compound, space group, case, method, remark, donor level (1+/0) below E_c [eV]
SrGaAlS4, P4/nbm, Fe on Ga's site, ML-DFT-HSE06, further charges may be stable, 3.52
Ga4SbP3, P-43m, In on Ga's site, ML-DFT-HSE06, further charges may be stable, 1.56
calcium-ferrite-type CaCo2O4, -, substitutional La impurity at the Ca site (La_Ca), ML-DD-RSH-CAM, further charges may be stable, 1.40
ZnTa2O6 (zinc tantalate), P-31m, missing Ta atom (v_Ta), ML-r2SCAN with HSE06 band edges, further charges may be stable, 3.67
Ba4Nb2O9, P63/m, Br on O's site, ML-r2SCAN with HSE06 band edges, further charges may be stable, 1.39
HfSiO4 (hafnium orthosilicate), Cmmm, missing Hf atom (v_Hf), ML-DFT-HSE06, further charges may be stable, 4.78
TlPt2Se3, P-3m1, substitutional F impurity at the Se site (F_Se), ML-r2SCAN with HSE06 band edges, further charges may be stable, 0.63
orthorhombic perovskite cadmium hafnate, -, interstitial Hf (Hf_i), ML-r2SCAN with HSE06 band edges, further charges may be stable, 0.18